Machine-learning estimates, not calculations

estimated HSE06 run on 3C-SiC in F-43m, Ga on the C site next to a Ge atom occupying a Si site finished: binding energy associated with Ga_C(-1) + Ge_Si(0) → Ga_C–Ge_Si(-1) = -0.11 eV
ML-predicted HSE06 run on α-quartz SiO2 in P3221, Fe on Si's site next to Te on O's site finished: charge-conserving binding energy for Fe_Si(0) + Te_O(+1) → Fe_Si–Te_O(+1) = 3.04 eV